# Estimates from a network trained on simulations (not calculations)

Formula; Space group; Functional; Predicted least direct gap [eV]
B₃Ba₃CrO₉; R3̄; ML-r²SCAN+U; 3.57
Co₂Cs₃O₆Pa; C2/m; ML-r²SCAN+U; 2.71